ML-r²SCAN predicts that Ge in Cu at 800 K has a grain boundary segregation free energy of -0.38 eV.

ML-r²SCAN gives Y solute in Ni at 500 K a grain boundary segregation free energy of -1.70 eV.

ML-r²SCAN predicts that Ga in W at 500 K has a grain boundary segregation free energy of -1.01 eV.

ML-r²SCAN gives Mg solute in Cu at 600 K a grain boundary segregation free energy of -0.46 eV.